Provenance: each value below was estimated by a machine-learned model emulating the named method, and none was calculated or measured. Some random noise has been added.

Based on surrogate r2SCAN, the interfacial work of separation (both surfaces relaxed, impurity retained by the one that binds it more strongly) for a layer of Ta(110) on a substrate of Ti5Si3(10-10) (Mn5Si3 structure) with 5.3e14 C atoms per square centimetre sandwiched between them (remark: not checked against measurements) is estimated at 4.0 J/m2.
Entry for Pt(001) bonded to Li-ended LiAlO2(101) (γ-LiAlO2 structure) with N at a coverage of 0.19 ML in between (remark: not checked against measurements): surrogate r2SCAN relaxed interfacial work of separation = 0.60 J/m².
Method: surrogate HSE06; property: neutral binding energy (referenced to the two isolated neutral defects, positive if pairing is favoured); structure: Si (Fd-3m) containing one Fe atom in place of a host Si atom and substitutional As as nearest neighbours; value: about 1.59 eV.
Result for Cu occupying one Te site with O on the Mo sublattice as its nearest neighbour in monolayer MoTe2, surrogate HSE06 level, neutral-state binding energy: about 1.4 eV.
Method: surrogate r2SCAN; property: segregation energy (final minus initial energy as the dopant leaves the semiconductor interior for the best interface site); structure: an interface between NiSi and Ge(111) containing Zn at an interstitial site (remark: an idealized interface); value: about -2.3 eV.
[surrogate r2SCAN] The minimum segregation energy (interface minus semiconductor interior, at the most favourable site) for Bi at a site normally held by Si in the interfacial region of NbCo2Ga (relaxed from COD 1524143)/Si(001) (remark: an idealized interface) is -1.5 eV.
With exchange and correlation described by surrogate r2SCAN+rVV10, the relaxed separation work (lower of the values for leaving the impurity on the film or on the substrate) for the Cd(0001)-on-HfO2(110) (polar orthorhombic hafnia structure) interface carrying 4.1e14 atoms/cm² of F (remark: this method failed a lab check: a work of adhesion's change between two substrates) is 1.59 J/m².
The short answer is that the surrogate HSE06 defect-pair binding energy for a single Hf atom replacing Ge next to one Ni atom in an interstitial position in Ge (remark: all defects neutral) is 0.6 eV.
The surrogate HSE06 result for the total complex binding energy (summed formation energies of the neutral constituents minus that of the neutral cluster) of a single AlBi3V defect in silicon is 6.71 eV.
Result for the B_Si substitutional defect at the plane of contact between Au and Si(001) (remark: an idealized interface), surrogate r2SCAN level, interfacial segregation energy: -0.4 eV.
This section concerns S substituting for Si sitting between the ScAs film and the Si(001) surface (remark: an idealized interface), whose interface segregation energy in surrogate r2SCAN is -1.8 eV.
We consider the CaGe/Ge(110) interface with one P atom in place of a host Ge atom (remark: an idealized interface), for which the surrogate r2SCAN best-site segregation energy is -1.3 eV.
Within surrogate r2SCAN, the relaxed separation work (lower of the values for leaving the impurity on the film or on the substrate) for the Ba(110)-on-MgSiN2(100) (β-NaFeO2 structure) interface carrying Al at 2/3 monolayer coverage (remark: not checked against measurements) comes to 1.1 J/m².
Entry for an interface between Ta2C (relaxed from COD 8101059) and Ge(111) containing N on a host lattice site (remark: an idealized interface): surrogate r2SCAN bulk-to-interface segregation energy = -3.3 eV.
This section concerns interstitial S at an interface site in the EuSi2/Si(110) stack (remark: an idealized interface), whose bulk-to-interface transfer energy (dopant energy at the best interface site minus that in the semiconductor) in surrogate r2SCAN is -4.53 eV.
Based on surrogate r2SCAN+rVV10, the separation energy per unit area (after relaxation, impurity kept on the side that minimizes the energy) for an overlayer of Tl(0001) on O-ended PtCoO2(0001) (delafossite structure) with N at a coverage of 0.56 ML at the buried interface (remark: this method has passed no lab check, and failed one on pairs that react) is estimated at 0.2 J/m2.
